| crystal | space group | functional | plasma frequency [eV] |
|---|---|---|---|
| trigonal YAl3CrFeNi31 | No. 164 | ML-r2SCAN | 2.92 |